## tetragonal CaHI(001)/trigonal CaO2H2(0001) stack
ML-r²SCAN+rVV10 results
remark: this method failed a lab check
work of separation (WoS): 0.2 J/m2